Compound; Symmetry; Functional; Formation energy [eV per atom]
rhombohedral Ca24NbV15O64; R3m; ML-DFT (r2SCAN); -3.11
orthorhombic Nd5Ni2O2; Cmce; ML-r2SCAN+rVV10; -1.44